Learned estimates of DFT results for possibly hypothetical materials.

ML-r2SCAN+rVV10 and r2SCAN gives La<sub>2</sub>OS<sub>2</sub> in R-3m a strongest infrared line of 257 cm-1.
ML-r2SCAN shifted to the HSE06 gap gives Ag<sub>2</sub>Ti<sub>3</sub>O<sub>7</sub> in P2<sub>1</sub>/m an efficiency of an ideal solar cell 0.5 μm thick by direct absorption of 1.4 %.
ML-r2SCAN meta-GGA gives Ni3In11 in Immm a vibrational free energy (298 K) of -61 meV/atom.
ML-r2SCAN meta-GGA predicts that Mg2Pt15Cu2 in R-3m has a lowest plasmon of 22.6 eV.